Estimates for ideal, clean interfaces

ML-r2SCAN+rVV10 run on β′-TaRu(101) covered by tetragonal Ti₅Te₄(110) finished: work of separation = 2 J/m²
ML-r2SCAN+rVV10 run on antifluorite K₂S(111) covered by orthorhombic CaNb₂O₄(010) finished: work of separation = 1.02 J/m²